These calculated values have been blurred a little, so none is exact

formula & symmetry & case & functional & result \\
\hline
zinc-blende ZnTe & #216 & migration of the Cu interstitial, +1 charge state & approximate DFT-r2SCAN & E$_{mig}$ for 3D diffusion 0.18 eV \\
ZrSiO4 & I41/amd & Li migration by the interstitial mechanism, zircon-type, charge +1 & approximate DFT-r2SCAN & migration energy (E$_{m}$) parallel to [0 0 1] 0.24 eV \\